Approximate values from a learned model for known or invented materials (not simulated directly).

Calculations on hydrogen at an interstitial site (Hᵢ) in Mg₂VN₃ (space group Cmc2₁, No. 36) (defect formation energy minimized over growth conditions) with ML-r²SCAN with HSE06 band edges (remark: further charges may be stable) yield an E_form at the VBM (q = 0) of 1.68 eV.